Estimates, from a fitted model

Columns: ML-estimated formation enthalpy [eV atom⁻¹]; ML-estimated elastic modulus E [GPa]; ML-estimated melting point [K]; ML-estimated Debye temperature Θ_D [K]
Ca3Pb5 -0.52 38.0 1044 147
orthorhombic Li3Sr7 (Pnma, #62) 0.00 12.5 698 159
F9Ni3Y -2.9 107 1405 435
Ce4Ni6Sn -0.50 85 1298 220
CaO6 -0.8 34.0 586 310
monoclinic H2O25Sn12 (C2/m, #12) -1.9 217 1780 483
Dy2Nd3O12Sm3 -3.8 167 2372 388
Bi2Ni3O12Si3 -2.1 154 1596 477
Na2NbS3 -1.4 63 1265 301
Ge3I12La6STl2 -1.5 30.6 1079 144
AlGa3 -0.05 79 410 295
BCs2F9Ru -2.7 23.3 683 189
H3AlN2 -0.64 60 730 549
hexagonal F4PrRb (P-6, #174) -4.0 66 1236 296
AuS -0.04 36.1 858 143
BiO0.27Se0.73I -0.50 34.3 782 127